Formula	Symmetry	Case	Functional	ΔEf [eV]
Zr3LaC4	Immm	neutral C vacancy, C-rich	ML-r2SCAN	0.48